Estimates, from a fitted model

# ML-estimated Debye temperature [K]; ML-estimated thermal conductivity [W/(m K)]; ML-estimated mean atomic volume [Å³]; ML-estimated enthalpy of formation from the elements [eV/atom]; ML-estimated tensile modulus [GPa]
BaS13 is 182, 1.07, 26.5, -0.33, 18
HfNbTiPtPd [Im-3m] is 249, 11.7, 16.96, -0.69, 170
Pt₃Li₂Si [#212] is 257, 27.0, 13.74, -0.73, 140
Os₂Rh is 458, 86, 13.86, 0.01, 517
Ti₃Gd₂Si₄ is 438, 9.6, 17.99, -0.83, 180
IrSnLa is 234, 5.2, 22.7, -0.85, 110
Zr3GeC2 is 560, 27.0, 15.05, -1.02, 280
PrLa₄Ca₂ is 152, 7.2, 39.3, -0.06, 31
Zr0.3Sc0.7 is 318, 10.6, 24.2, -0.11, 80
Ga₆ZrSm₁₂O₂₉ is 407, 2.58, 14.37, -3.34, 150
TaI₅ (tantalum pentaiodide) is 99.3, 0.69, 38.6, -0.47, 18
Ba₄.₇Sr₀.₃La₄Bi₅ is 157, 0.69, 38.6, -0.97, 51
HfPr₃Sb₅ is 228, 8.5, 27.2, -1.12, 100
Zr₆H₈NaO₃ is 448, 15.7, 10.53, -1.35, 140
MgAs is 323, 2.34, 21.7, -0.59, 76
YbSi₆ is 441, 13.6, 18.45, -0.19, 130
Fe₁.₁₁Te₀.₈₅O₀.₁₅ is 189, 1.97, 20.1, -0.27, 50
RhDyP is 281, 7.6, 17.38, -1.34, 160
Fe₂.₉Co₁.₁ is 471, 94, 11.75, -0.06, 210
SrOs2P2 is 291, 18.8, 18.27, -0.68, 150
Nb₃N₂ is 510, 26.5, 12.33, -1.03, 370
CoYbSb is 238, 3.90, 20.0, -0.69, 110
Y₀.₇₅Er₀.₂₅Fe₂ is 329, 10.8, 16.54, -0.12, 120
La3Ni0.567Co1.323Sn7 is 245, 10.6, 24.6, -0.65, 90
Co5Si2Er is 440, 11.5, 12.85, -0.54, 210
Au₀.₂₅Cu₀.₇₅Te₂ is 201, 1.21, 25.5, -0.10, 56
BiCoCe is 204, 1.79, 23.6, -0.60, 90
Sr₂.₃Ba₀.₇Zn₂Au₂P₄ is 279, 1.50, 22.5, -0.84, 100
Mo₃.₇Re₁.₃Si₃ is 412, 12.6, 14.12, -0.38, 320
YbFe2In2 is 237, 9.4, 19.65, -0.18, 90
Na₃RbI₄ is 140, 1.03, 38.5, -1.54, 18
Zr₅Ge₂.₆₂Ru₀.₃₈ is 335, 9.3, 19.40, -0.86, 200